Estimates for ideal, clean interfaces

Q: What does estimated r2SCAN+rVV10 give for the ZrPtGe(001)/AuZn(111) interface?
A: The work of separation (WoS) is 2.62 J/m2.

Task: estimate the estimated r2SCAN+rVV10 result for the Ni$_2$In$_3$(10$\bar{1}$0)/Ca$_3$VN$_3$(010) interface (remark: this method failed a lab check: work of separation).
Answer: work of separation (WoS) 1.34 J/m2

Task: estimate the estimated r2SCAN+rVV10 result for Fm-3m SrO(100) on P-3m1 BaMg2P2(0001).
Answer: work of separation (WoS) 1.2 J/m2

Task: estimate the estimated r2SCAN+rVV10 result for Pnma SrIn2O4(001) on Pnma Ca2SiO4(100).
Answer: work of separation (WoS) 1.14 J/m2

Q: What does estimated r2SCAN+rVV10 give for the TiAlN$_2$(001) [rock salt (100)]/V$_2$GaC(0001) interface?
A: The work of separation (WoS) is 3.45 J/m2.

Task: estimate the estimated r2SCAN+rVV10 result for the Ga$_3$PO$_7$(11$\bar{2}$0)/Ag$_2$GeO$_3$(001) interface.
Answer: work of separation (WoS) 2.05 J/m2

Task: estimate the estimated r2SCAN+rVV10 result for the TiGa$_3$(001)/Sb$_2$Te(0001) interface.
Answer: work of separation (WoS) 1.26 J/m2

Task: estimate the estimated r2SCAN+rVV10 result for Li(110) on a LiCl(110) substrate (remark: this method failed a lab check: a work of adhesion's change between two substrates).
Answer: interfacial cleavage energy 0.54 J/m2

Task: estimate the estimated r2SCAN+rVV10 result for the SiC(111)A (F$\bar{4}$3m)/RuAs$_2$(001) interface.
Answer: work of separation (WoS) 3.23 J/m2

Task: estimate the estimated r2SCAN+rVV10 result for the ScRh$_3$(100)/PtF$_4$(010) interface (remark: this method failed a lab check: work of separation).
Answer: work of separation (WoS) 4.97 J/m2

Q: What does estimated r2SCAN+rVV10 give for the VH$_2$(110)/ZnTe(110) interface (remark: this method failed a lab check: work of separation)?
A: The work of separation (WoS) is 0.86 J/m2.

Q: What does estimated r2SCAN+rVV10 give for the MoP(0001)/BaHI(001) interface (remark: this method failed a lab check: work of separation)?
A: The work of separation (WoS) is 0.95 J/m2.